Machine-learning estimates, not calculations

4H-carborundum, complex of the Mn interstitial and Ti substituting for Si | surrogate HSE | complex binding energy (energy cost of separating the pair) for (Ti_Si–Mnᵢ)[2+] formed from Ti_Si[0] + Mnᵢ[2+] 0.69 eV
HfO2 [Pca21], Se on O's site next to a vacancy of O | surrogate HSE (remark: shallow levels aren't counted) | (6+/4+) thermodynamic transition level below the conduction band edge 5.57 eV